Approximate values from a learned model for real and hypothetical materials (not first-principles results)

[ML-r²SCAN+U and HSE06] VN2O7 in P2_1/c: static dielectric constant = 5.91
[ML-DFT (r2SCAN)] RaLa2O4 in Cmcm: static dielectric constant = 29.6
[ML-r²SCAN and r²SCAN+rVV10] NaBa2AcSe4 in P2/m: static dielectric constant = 13.3
[ML-DFT (r2SCAN)] MnThAs2S6 in P3m1: static dielectric constant = 21.5
[ML-DFT (r2SCAN)] Ba2Ca3Mg6TaN9 in P-3m1: static dielectric constant = 21.6
[ML-DFT (r2SCAN)] Hg3O2Cl2 in P2_1/c: static dielectric constant = 15.8
[ML-r²SCAN+U, with HSE06's ε∞] Cs2Sc2WS3O16 in P-1: static dielectric constant = 8.3
[ML-DFT (r2SCAN)] CuZn2GaS4 in I-4: static dielectric constant = 9.0